Estimated by a model fitted to DFT

1. Pnma SrCaGe(001) on P-3m1 MgI2(0001): surrogate r2SCAN+rVV10 separation work 0.3 J m-2
2. 6H SiC(0001)B on B₆As(0001) [R-3m]: surrogate r2SCAN+rVV10 separation work 5.2 J m-2
3. Pt₂Si(100) [I4/mmm] on RbSmO₂(10-11) [R-3m]: surrogate r2SCAN+rVV10 (remark: this method failed a lab check: work of separation) separation work 0.6 J m-2
4. Pb(100) [Fm-3m] on HgF₂(111) [Fm-3m]: surrogate r2SCAN+rVV10 (remark: this method failed a lab check: work of separation) separation work 1.4 J m-2
5. Pm-3m HfRu(111) on Fm-3m Al(110): surrogate r2SCAN+rVV10 separation work 4.7 J m-2
6. Im-3m Li(100) on Fm-3m Rh(111): surrogate r2SCAN+rVV10 separation work 2.9 J m-2
7. Cu₃Al(100) [Pmmn] on LiTl(100) [Pm-3m]: surrogate r2SCAN+rVV10 separation work 1.7 J m-2
8. TiIr₃(100) [Pm-3m] on KYS₂(10-11) [R-3m]: surrogate r2SCAN+rVV10 (remark: this method failed a lab check: work of separation) separation work 1.6 J m-2
9. BaB₂O₄(11-20) [R3c] on AlNbO₄(001) [C2/m]: surrogate r2SCAN+rVV10 separation work 0.7 J m-2
10. NiGe(001) [Pnma] on HoS(100) [Fm-3m]: surrogate r2SCAN+rVV10 separation work 1.6 J m-2
11. I4/mcm Mo2B(101) on P21212 Pd7Se4(010): surrogate r2SCAN+rVV10 separation work 3.8 J m-2
12. InS(100) [Pnnm] on CdGeAs₂(100) [I-42d]: surrogate r2SCAN+rVV10 separation work 0.4 J m-2